ML-r2SCAN+rVV10 with HSE06 band edges gives Fm-3m PrN(100) on Pnma YScO3(001), fit 3 (remark: 4f levels left out) a valence band discontinuity ΔEv (positive if higher in PrN) of 2.5 eV.
ML-r2SCAN+rVV10 with HSE06 band edges gives monoclinic Ag2SiS3(001)/cubic Ge(110) a valence band discontinuity ΔEv (positive if higher in Ag2SiS3) of -1.6 eV.
ML-r2SCAN+rVV10 with HSE06 band edges predicts that orthorhombic MgGeN2(010)/tetragonal Ga2AsP(100) [zincblende (110)] has a valence band discontinuity ΔEv (positive if higher in MgGeN2) of -1.9 eV.
ML-r2SCAN+rVV10 with HSE06 band edges predicts that ilmenite-type CaSnO3(01-12)/tetragonal Pb2ZrTiO6(110) [perovskite (100)] has a valence band discontinuity ΔEv (positive if higher in CaSnO3) of -1.4 eV.
ML-r2SCAN+rVV10 with HSE06 band edges predicts that triclinic Ca2V2O7(101)/cubic InP(110) has a valence band discontinuity ΔEv (positive if higher in Ca2V2O7) of -3.0 eV.
ML-r2SCAN+rVV10 with HSE06 band edges gives cubic LiCl(100)/orthorhombic CaZrO3(010) a valence band discontinuity ΔEv (positive if higher in LiCl) of -0.4 eV.
ML-r2SCAN+rVV10 with HSE06 band edges gives Fm-3m NaCl(100) on P3221 SiO2(10-10) a valence band discontinuity ΔEv (positive if higher in NaCl) of 0.9 eV.
ML-r2SCAN+rVV10 with HSE06 band edges gives monoclinic La2SiO5(010)/hexagonal BeO(10-10), coincidence cell 2 a valence band discontinuity ΔEv (positive if higher in La2SiO5) of 0.6 eV.
ML-r2SCAN+rVV10 with HSE06 band edges predicts that orthorhombic perovskite LaCrO3(110)/rhombohedral InSe(0001) has a valence band discontinuity ΔEv (positive if higher in LaCrO3) of -0.3 eV.
ML-r2SCAN+rVV10 with HSE06 band edges gives trigonal La2O2S(0001)/hexagonal LiO(10-10) a valence band discontinuity ΔEv (positive if higher in La2O2S) of 0.1 eV.
ML-r2SCAN+rVV10 with HSE06 band edges predicts that P-1 HfZrO4(001) [baddeleyite (001)] on Pm-3m Ca3PN(110) has a valence band discontinuity ΔEv (positive if higher in HfZrO4) of -4.5 eV.
ML-r2SCAN+rVV10 with HSE06 band edges gives trigonal SrMg2Sb2(0001)/tetragonal ZnF2(110) a valence band discontinuity ΔEv (positive if higher in SrMg2Sb2) of 5.3 eV.
ML-r2SCAN+rVV10 with HSE06 band edges predicts that orthorhombic LaAsTe(001)/InSe(0001) (P-6m2) has a valence band discontinuity ΔEv (positive if higher in LaAsTe) of 1.2 eV.
ML-r2SCAN+rVV10 with HSE06 band edges predicts that P63mc CdS(10-10) on Cmcm CsCuO(110) has a valence band discontinuity ΔEv (positive if higher in CdS) of -1.9 eV.
ML-r2SCAN+rVV10 with HSE06 band edges gives monoclinic Sr2B2O5(001)/tetragonal Sr2ZnN2(001) a valence band discontinuity ΔEv (positive if higher in Sr2B2O5) of -3.5 eV.
ML-r2SCAN+rVV10 with HSE06 band edges gives cubic SrN2O6(110)/cubic Si(110) a valence band discontinuity ΔEv (positive if higher in SrN2O6) of -4.8 eV.